Surrogate-model predictions

## Pm-3m NbRh3(100) on Pm-3n Mo3Si(110)
estimated r2SCAN+rVV10 results
work of separation: 5.09 J/m²

## Na(110)/BaO-terminated BaZrO3(001) interface
estimated r2SCAN+rVV10 results
remark: this method failed a lab check: a work of adhesion's change between two substrates
work of separation: 0.42 J/m²

## Cmcm CaAg(001) on P6422 TaSi2(10-10)
estimated r2SCAN+rVV10 results
work of separation: 2.12 J/m²

## orthorhombic Ga(100)/W(100) (Im-3m) stack
estimated r2SCAN+rVV10 results
work of separation: 4.14 J/m²

## I41/amd MoB(001) on I41md TaP(001)
estimated r2SCAN+rVV10 results
work of separation: 5.03 J/m²

## tetragonal MoO2(100)/orthorhombic Cr3C(001) stack
estimated r2SCAN+rVV10 results
work of separation: 3.41 J/m²

## rhombohedral NiS(11-20)/cubic Cu(110) stack
estimated r2SCAN+rVV10 results
work of separation: 2.21 J/m²

## cubic YB6(111)/cubic ZnFe2O4(111) stack
estimated r2SCAN+rVV10 results
remark: this method failed a lab check: work of separation
work of separation: 1.58 J/m²